# Estimates from a network trained on simulations

1. MnTe16Ir7Au4 (No. 227): ML-r²SCAN+rVV10 shear modulus G 29.5 GPa